Surrogate-model predictions

Calculations on the HoRh (110)/Ta (110) interface with ML-estimated r2SCAN+rVV10 yield a work per unit area to separate the interface into two free surfaces of 3.97 J/m2. Calculations on Pm-3m FeRh(100) on Pnma PdGe(011) with ML-estimated r2SCAN+rVV10 yield a work per unit area to separate the interface into two free surfaces of 2.95 J/m2. With ML-estimated r2SCAN+rVV10, we obtain for P3121 BaZnO2(10-12) on P-4m2 AlInAs2(100) [zincblende (110)] a work per unit area to separate the interface into two free surfaces of 2.1 J/m2. Calculations on I4/mmm Bi2O2Te(101) on Pnnm OsSb2(010) with ML-estimated r2SCAN+rVV10 yield a work per unit area to separate the interface into two free surfaces of 0.39 J/m2. With ML-estimated r2SCAN+rVV10, we obtain for P-3m1 ZrTe2(0001) on Pnma Pt2Ge3(201) a work per unit area to separate the interface into two free surfaces of 0.61 J/m2. With ML-estimated r2SCAN+rVV10, we obtain for the Ti3InN (111)/CrCl3 (0001) interface (remark: this method failed a lab check: work of separation) a work per unit area to separate the interface into two free surfaces of 0.65 J/m2. With ML-estimated r2SCAN+rVV10, we obtain for the Mo5Si3 (100)/NaH (100) interface (remark: this method failed a lab check: work of separation) a work per unit area to separate the interface into two free surfaces of 1.39 J/m2. Calculations on the Rh (110)/ZrNi3 (10-10) interface with ML-estimated r2SCAN+rVV10 yield a work per unit area to separate the interface into two free surfaces of 4.75 J/m2. With ML-estimated r2SCAN+rVV10, we obtain for Y-terminated aluminium diboride-type YB2 (0001) covered by Co (0001) (remark: this method has passed no lab check, and failed one on pairs that react) a reversible work per unit area to separate the interface into two free surfaces of 3.37 J/m2. Calculations on Fm-3m Ir2P(111) on I-42d AgInTe2(001) with ML-estimated r2SCAN+rVV10 (remark: this method failed a lab check: work of separation) yield a work per unit area to separate the interface into two free surfaces of 1.88 J/m2. Calculations on the TiN (100)/SrPo (100) interface with ML-estimated r2SCAN+rVV10 (remark: this method failed a lab check: work of separation) yield a work per unit area to separate the interface into two free surfaces of 0.59 J/m2. With ML-estimated r2SCAN+rVV10, we obtain for the LaRh (111)/Ti3InN (110) interface a work per unit area to separate the interface into two free surfaces of 3.1 J/m2. With ML-estimated r2SCAN+rVV10, we obtain for the PtCoO2 (11-20)/BaPd (010) interface a work per unit area to separate the interface into two free surfaces of 2.17 J/m2. With ML-estimated r2SCAN+rVV10, we obtain for the NdBO3 (100)/SeO2 (100) interface a work per unit area to separate the interface into two free surfaces of 0.74 J/m2. With ML-estimated r2SCAN+rVV10, we obtain for P-3m1 MgBr2(0001) on I-42d AgGaS2(110) a work per unit area to separate the interface into two free surfaces of 0.17 J/m2. Calculations on Sn(100) on ZrC(110) (rock salt structure) with ML-estimated r2SCAN+rVV10 (remark: this method has passed no lab check, and failed one on pairs that react) yield a reversible work per unit area to separate the interface into two free surfaces of 2.69 J/m2.